Rough figures, taken from calculations and perturbed at random.

The activation barrier for 3D migration (upper bound) that approximate r2SCAN meta-GGA assigns to carbon diffusing interstitially in ordered zinc blende GaInAs2 (net charge 0, unpaired electrons: 2) (remark: The search reached its limit of time before it had tried every likely hop, so a lower path is likelier than usual; In r2SCAN, with 0 unpaired electrons, a form that isn't compact lies up to 0.2 eV below the one that the barrier counts from; In r2SCAN, at the highest saddle, a mostly filled level lies 0.22 eV above the host's conduction edge, so with that method's gap the defect may not hold this charge there; In HSE06 the form with 0 unpaired electrons is 0.08 eV lower, and its own barrier is 0.68 eV) is about 2.0 eV.
For reference, the approximate r2SCAN meta-GGA upper limit on E_mig for (0 0 1) in-plane diffusion for magnesium diffusing interstitially in ordered crystalline ZnGaInO4 (doubly positive) is about 1.33 eV.
The approximate r2SCAN meta-GGA activation barrier for 3D migration (upper bound) for Co migration by the vacancy mechanism in TaN (P-6m2, WC-type, on Ta's site, paired with a vacancy of Ta) is about 4.41 eV.
The approximate r2SCAN meta-GGA functional places the activation barrier for 3D migration (upper bound) for chromium diffusing interstitially in zircon-type ZrSiO4 (triply positive, unpaired electrons: 3) at 2.50 eV.
In the approximate r2SCAN meta-GGA description of germanium diffusing interstitially in zircon-type ZrSiO4 (net charge 0), the activation barrier for 3D migration (upper bound) is 0.3 eV.
The value we adopt for the approximate r2SCAN meta-GGA upper limit on E_mig for (1 0 0) in-plane diffusion of arsenic diffusing interstitially in β-Ga2O3 (triply positive) is about 1.70 eV.
The short answer is that the approximate r2SCAN meta-GGA activation barrier for 3D migration (upper bound) for chromium diffusing interstitially in wurtzite AlN (net charge 0) (remark: At the highest saddle the closed shell isn't the lowest electronic state; If the spin changes on the way, to 4 unpaired electrons, the barrier in r2SCAN could be as low as 1.31 eV; If the spin changes on the way, to 4 unpaired electrons, the barrier in HSE06 could be as low as 1.23 eV; If the spin changes on the way, to 2 unpaired electrons, the barrier in r2SCAN in the smaller cell could be as low as 1.58 eV) is about 3.90 eV.
The value we adopt for the approximate r2SCAN meta-GGA activation barrier for 3D migration (upper bound) of tin diffusing interstitially in monoclinic ZrO2 (net charge 0) is about 2.8 eV.
Method: approximate r2SCAN meta-GGA; property: activation barrier for 3D migration (upper bound); structure: beryllium diffusing interstitially in α-quartz GeO2 (doubly positive); value: 1.24 eV.
Approximate r2SCAN meta-GGA activation barrier for 3D migration (upper bound) for lithium diffusing interstitially in wurtzite AlN (singly positive): about 1.63 eV.
